1. GaPd2Pt [Fmmm]: ML-DFT (r2SCAN) daylight through a 10 nm film 17.9 %
2. Rh2SrTa [P4/mmm]: ML-DFT (r2SCAN) daylight through a 10 nm film 27.8 %
3. La2Ag3CuSb2 [R-3]: ML-DFT (r2SCAN) daylight through a 10 nm film 24.1 %
4. Ca3PdTi8 [P4/mmm]: ML-DFT (r2SCAN) daylight through a 10 nm film 25.8 %
5. Ca3Pd2Hf7 [Cmmm]: ML-DFT (r2SCAN) daylight through a 10 nm film 26.9 %
6. Au4Ca3In2Mg2 [P-3m1]: ML-DFT (r2SCAN) daylight through a 10 nm film 28.7 %
7. PdPt8W2 [C2/m]: ML-DFT (r2SCAN) daylight through a 10 nm film 11.3 %
8. Pu2Sc5 [I4/mmm]: ML-DFT (r2SCAN) daylight through a 10 nm film 27.0 %
9. Au2GaPd4 [P1]: ML-DFT (r2SCAN) daylight through a 10 nm film 26.7 %
10. Al2CTi6 [Fm-3m]: ML-DFT (r2SCAN) daylight through a 10 nm film 23.2 %
11. Al3Ge2IrSc3 [P-62m]: ML-DFT (r2SCAN) daylight through a 10 nm film 22.1 %
12. CaMgPt2Rh4 [Fdd2]: ML-DFT (r2SCAN) daylight through a 10 nm film 19.2 %